Output of a DFT surrogate.

Calculations on Dy14ScAl (P4/mmm) with ML-DFT-r2SCAN yield a plasma frequency of 2.10 eV.